Machine-learning estimates, not calculations

At the ML-r²SCAN+rVV10 level, Cmcm ScGe2(021) on Pm-3m YMg(110) shows an ideal work of separation (W_sep) of 2.8 J m⁻².
At the ML-r²SCAN+rVV10 level, Cmcm Pd3Te2(010) on P4/mmm FePt(001) shows an ideal work of separation (W_sep) of 3.5 J m⁻².
At the ML-r²SCAN+rVV10 level, Pm-3m YbIn(110) on P4/mmm FePt(100) shows an ideal work of separation (W_sep) of 3.3 J m⁻².
According to ML-r²SCAN+rVV10, Fm-3m Al(111) on R-3 Mo3Te4(10-11) has an ideal work of separation (W_sep) of 1 J m⁻².
At the ML-r²SCAN+rVV10 level, CuAu(101) with a HfH2(112) overlayer shows an ideal work of separation (W_sep) of 2.5 J m⁻².
According to ML-r²SCAN+rVV10, Bi2TeO5(100) with a RuP2(010) overlayer has an ideal work of separation (W_sep) of 0.7 J m⁻².
According to ML-r²SCAN+rVV10, InS(010) with a Sb2Se3(100) overlayer has an ideal work of separation (W_sep) of 0.4 J m⁻².
According to ML-r²SCAN+rVV10, Si2N2O(100) with a hexagonal NbN(10-10) overlayer (remark: this method failed a lab check: work of separation) has an ideal work of separation (W_sep) of 1.3 J m⁻².
According to ML-r²SCAN+rVV10, Pt2Si(101) with a Nb(111) overlayer has an ideal work of separation (W_sep) of 4.3 J m⁻².
At the ML-r²SCAN+rVV10 level, LiGa(100) with a SrNb4O6(001) overlayer shows an ideal work of separation (W_sep) of 1.6 J m⁻².
According to ML-r²SCAN+rVV10, ErMg(110) with a Pd3B(010) overlayer has an ideal work of separation (W_sep) of 3.6 J m⁻².
According to ML-r²SCAN+rVV10, YAg(100) with a Co2MnGa(100) overlayer has an ideal work of separation (W_sep) of 3.8 J m⁻².
At the ML-r²SCAN+rVV10 level, Dy2O2Te(101) with a Si(111) overlayer shows an ideal work of separation (W_sep) of 1.4 J m⁻².
According to ML-r²SCAN+rVV10, Lu2O3(100) with a TaN(10-10) [P-6m2] overlayer (remark: this method failed a lab check: work of separation) has an ideal work of separation (W_sep) of 1.4 J m⁻².
According to ML-r²SCAN+rVV10, BaO2(001) with a TaAs2(20-1) overlayer (remark: this method failed a lab check: work of separation) has an ideal work of separation (W_sep) of 0.6 J m⁻².
At the ML-r²SCAN+rVV10 level, hexagonal MoS2(0001) with a ZnAl2O4(111) overlayer shows an ideal work of separation (W_sep) of 1 J m⁻².
According to ML-r²SCAN+rVV10, TiAl(101) on top of KMgF3(110) (remark: this method failed a lab check: a work of adhesion's change between two substrates) has a separation work of 0.7 J m⁻².
At the ML-r²SCAN+rVV10 level, P4/mmm CoPt(001) on P-3m1 La2O2S(01-11) (remark: this method failed a lab check: work of separation) shows an ideal work of separation (W_sep) of 1.7 J m⁻².
At the ML-r²SCAN+rVV10 level, Mo(110) with a Nb5Si3(110) overlayer shows an ideal work of separation (W_sep) of 4.8 J m⁻².
According to ML-r²SCAN+rVV10, Cmcm HfGe2(010) on Pm-3m Sc3InN(110) has an ideal work of separation (W_sep) of 2.3 J m⁻².
At the ML-r²SCAN+rVV10 level, P4/mmm CuAu(001) on R-3m RbErS2(10-14) (remark: this method failed a lab check: work of separation) shows an ideal work of separation (W_sep) of 1.3 J m⁻².
At the ML-r²SCAN+rVV10 level, rock-salt NbN(100) with a TmAu(111) overlayer shows an ideal work of separation (W_sep) of 2 J m⁻².
At the ML-r²SCAN+rVV10 level, Fm-3m Al(111) on Fd-3m ScNi2(100) shows an ideal work of separation (W_sep) of 3.7 J m⁻².
At the ML-r²SCAN+rVV10 level, Pnma CaSc2O4(001) on R-3m NaScO2(10-14) shows an ideal work of separation (W_sep) of 1.3 J m⁻².